Surrogate-model predictions

According to ML-HSE06, the nearest-neighbour configuration of one Ta atom in place of a host Hf atom and one Li atom in place of a host Hf atom in baddeleyite-type HfO2 has an energy lowering upon pairing, Li_Hf(-3) + Ta_Hf(0) → Li_Hf–Ta_Hf(-3) of 0.22 eV.

According to ML-estimated HSE06, the S_O-Ta_Zn pair in wurtzite ZnO has a binding energy (positive if they attract) (S_O(0) + Ta_Zn(+1) → S_O–Ta_Zn(+1)) of -0.01 eV.

At the surrogate HSE06 level, the 1NN complex of a single C atom replacing Al with Si occupying one Al site in rhombohedral LaAlO3 (remark: shallow levels aren't counted) shows a transition level above valence band (0/-1) of 5 eV.

According to surrogate HSE06, the first-neighbour pair formed by interstitial Li and a single P atom replacing Ge in Ge-I has a charge-conserving binding energy for P_Ge(+1) + Li_i(+1) + 2 e⁻ → P_Ge–Li_i(0) of 0.02 eV.

According to ML-estimated HSE06, vacancy-mediated Au diffusion in SiC in P63mc (4H, on Si's site, paired with a vacancy of Si, charge -2) has a migration energy of 3.55 eV.

At the ML-estimated HSE06 level, As at a site normally held by Al next to a single Ba atom replacing Al in theta-Al2O3 (remark: shallow levels aren't counted) shows a ε(+1/-1) above the valence band maximum of 3.72 eV.

At the estimated HSE06 level, the In_Si substitutional defect paired with one Ag atom in place of a host Si atom at nearest-neighbour distance in silicon shows a binding energy (positive if they attract) (Ag_Si(0) + In_Si(-1) → Ag_Si–In_Si(-1)) of 0.87 eV.

According to ML-estimated HSE06, Cd on Ga's site next to Zn on Ga's site in zinc-blende GaAs in F-43m has a binding energy (attraction positive) for Cd_Ga(-1) + Zn_Ga(-1) → Cd_Ga–Zn_Ga(-2) of -0.3 eV.

According to ML-predicted HSE06, chlorine in place of one nitrogen atom paired with a beryllium interstitial in hexagonal GaN has an equilibrium binding energy at the valence band's top of -1.74 eV.

At the ML-predicted HSE06 level, the Hf_Ga-K_Ga complex in β-Ga2O3 shows a defect-pair binding energy for Hf_Ga(+1) + K_Ga(-2) → Hf_Ga–K_Ga(-1) of 0.93 eV.

According to ML-predicted HSE06, silver substituting for molybdenum paired with chlorine substituting for sulfur in molybdenite (MoS2) in P63/mmc (remark: shallow levels aren't counted) has a ε(0/-1) − E_V of 0.47 eV.

At the estimated HSE06 level, Cd at a site normally held by Hf immediately neighbouring one Si atom in place of a host Zr atom in Hf0.5Zr0.5O2 in hafnia's polar orthorhombic form, with Hf and Zr in alternate (001) planes (remark: shallow levels aren't counted) shows a transition level above valence band (+1/0) of 0.87 eV.

According to estimated HSE06, substitutional tungsten on the boron sublattice beside a silicon atom occupying a boron site in bulk hexagonal BN has an energy lowering upon pairing, Si_B(0) + W_B(0) → Si_B–W_B(0) of 1.49 eV.

According to surrogate HSE06, Hf on Al's site next to Re on Al's site in wurtzite AlN has a binding energy for E_F pinned at the conduction band's bottom of 1.16 eV.

At the ML-HSE06 level, the Li_i defect next to C substituting for O in α-quartz SiO2 shows a binding energy (positive if they attract) (between neutral defects) of 4.11 eV.

At the surrogate HSE06 level, the La-on-Zr substitution with substitutional I on the O site as its nearest neighbour in monoclinic ZrO2 (remark: shallow levels aren't counted) shows a ε(+4/+2) referenced to the valence band edge of 0.5 eV.

At the ML-predicted HSE06 level, the nearest-neighbour pair of the Nb_In substitutional defect and substitutional Sc on the In site in bixbyite In2O3 shows a binding energy (positive if they attract) (Nb_In(+2) + Sc_In(0) → Nb_In–Sc_In(+2)) of 0.15 eV.

According to ML-r2SCAN, S_i in the -2 charge state in InP in F-43m (zinc-blende) has a diffusion barrier of 1.14 eV.

At the estimated HSE06 level, a single Ca atom replacing Al immediately neighbouring a single Ga atom replacing Al in zinc-blende AlAs in F-43m shows a binding energy of the pair in charge state -1 of 0.03 eV.

At the ML-estimated HSE06 level, Sc on Mg's site next to interstitial Fe in MgO in Fm-3m shows an energy gain upon Sc_Mg(+1) + Fe_i(0) → Sc_Mg–Fe_i(+1) of 0.28 eV.